Estimates, from a fitted model

Columns: ML-estimated thermal conductivity κ [W/(m K)]; ML-estimated ΔH_f [eV/atom]
Si₀.₀₂Sn₀.₉₈Se₂ (P3̄m1, No. 164): 4.62 -0.42
RhN₂: 77 0.20
La3Al5O12: 6.8 -3.6
FeHfSb: 10.0 -0.50
Dy3AlSe6: 1.01 -1.8
Si₀.₂B₀.₈: 46.4 -0.05
Sc0.07Ga0.93N: 26.8 -0.79
Cu0.45Ag0.5In0.9Al0.1Te2: 1.33 -0.32
MnSb₂Te: 5.4 -0.26
Mo₂KYO₈: 3.06 -2.5
LaCsSe₂: 1.46 -2.0
KBCl₄: 1.11 -1.6
ErSr₄B₃S₁₀: 0.95 -1.6
Cu₃NbS₃.₇Se₀.₃ (P4̄3m, No. 215): 3.27 -0.71
Ta₂O₃: 7.1 -2.6
Fe₂Rb₆S₅: 1.13 -1.2